Properties predicted by machine learning (not first-principles results):

Compound & Functional & Interfacial dipole shift [eV] \\
\hline
trigonal zirconium disulfide (0001) on top of hexagonal tungsten diselenide (0001), coincidence cell 2 & ML-r²SCAN+rVV10 & 0.46 \\
C2/c PrNbO4(22-1) on F-43m GaP(100) & ML-r²SCAN+rVV10 & -0.99 \\